Throughout this document, values are a machine-learned model's estimates of what the named functional would produce, not calculations or measurements. Some random noise has been added.

We report the estimated r2SCAN dopant segregation energy for beryllium on a host lattice site at the interface of Si(001) with an overlayer of amorphous Sc0.6La0.4O1.5 (remark: an idealized interface; a learned potential made the glass) as -0.7 eV.
Checked the estimated HSE06 complex binding energy (positive = bound) for neutral pair from neutral constituents for the ruthenium-silver pair (Ru(Si)–Ag(Si)) in 4H-silicon carbide and got 1.02 eV.
Density functional theory with estimated r2SCAN puts the interfacial segregation energy (energy at the preferred interface site, taking the semiconductor interior as zero) for the tantalum interstitial at the plane of contact between Gd3Si5 and Ge(111) (remark: an idealized interface) at -3.2 eV.
For an interface between NbB and Si(001) containing the aluminum-on-Si substitution (remark: an idealized interface), the segregation energy (dopant energy at the best interface site minus that inside the semiconductor) expected from estimated r2SCAN is -1.46 eV.
In the estimated r2SCAN description of a single molybdenum interstitial sitting between the amorphous Ba0.8La0.2O1.1 film and the Si(001) surface (remark: an idealized interface; a learned potential made the glass), the interface segregation energy (referenced to the dopant inside the semiconductor, negative if the best interface site attracts it) is about -1.3 eV.
If estimated r2SCAN is used for the C_i defect located at the Ge(111)/Al boundary (remark: an idealized interface), the resulting segregation energy (dopant energy at the best interface site minus that inside the semiconductor) is -3.1 eV.
Within estimated r2SCAN, the dopant segregation energy (best interface site relative to the semiconductor interior, negative if the interface is preferred) for tin at a site normally held by Si located at the Si(111)/Sb boundary (remark: an idealized interface) comes to about -0.3 eV.
For reference, the estimated HSE06 incremental binding energy (separate cluster and interstitial minus the combined complex, all neutral) for the defect in Si made by adding chromium at an interstitial site to a vacancy decorated with one Zn on adjacent substitutional sites is 2.9 eV.
For reference, the estimated r2SCAN+rVV10 relaxed film-substrate work of separation for the Ag(111)/W-terminated tungsten carbide-structured WC(0001) interface after the addition of carbon at 0.86 monolayer coverage (remark: this method has passed no lab check, and failed one on pairs that react) is 1.8 J/m^2.
Estimated r2SCAN+rVV10 | Cu(001)/Sr-terminated cubic perovskite-structured SrMoO3(001) with 1.0e15 atoms/cm² of nitrogen between film and substrate (remark: this method has passed no lab check, and failed one on pairs that react) | work of separation (relaxed separated slabs minus the joined interface, per unit area, with the impurity on its preferred side) | 0.48 J/m^2
Result for boron on a host lattice site at the SiGe(001) face beneath a layer of MoIr (relaxed from COD 1523679) (remark: an idealized interface), estimated r2SCAN level, energy of segregation (dopant at the optimal interface site minus dopant in the semiconductor): about -0.9 eV.
With the estimated r2SCAN functional, the segregation energy per dopant atom for an interface between amorphous Lu0.8Ti0.2O1.6 and Si(001) containing a single aluminum interstitial (remark: an idealized interface; a learned potential made the glass) works out to -2.9 eV.
This section concerns one chromium atom in an interstitial position bound to the vacancy-centred Mg2V cluster in diamond cubic Si (Fd-3m), whose interstitial detachment energy (cost of moving the added interstitial far from the cluster, all species neutral) in estimated HSE06 is 2.30 eV.
The estimated r2SCAN bulk-to-interface segregation energy for the scandium interstitial where amorphous La0.9Ga0.1O1.5 meets SiGe(001) (remark: an idealized interface; a learned potential made the glass) is -5.4 eV.
The table lists the estimated HSE06 E_bind for neutral pair from neutral constituents (positive if bound) for the Al_i-Al_Ge complex in zinc-blende Si0.5Ge0.5 (F-43m, no. 216, atomically ordered alloy) as 1.8 eV.
System: Ag(001) on Ru-terminated caesium chloride-structured RuSi(111) with 3/4 ML of hydrogen trapped beneath the film (remark: not checked against measurements); functional: estimated r2SCAN; relaxed separation energy per unit area: 1.66 J/m^2.
